Values estimated by a neural network for materials that may not exist (not calculations)

ML-r2SCAN+rVV10 run on ZrIrCl7 (P31m, trigonal), at 300 K finished: specific-heat-weighted anharmonic phonon linewidth in percent of frequency = 2.39
ML-r²SCAN run on Mn2V2Ge (Immm) finished: unscreened Drude plasma energy = 3.51 eV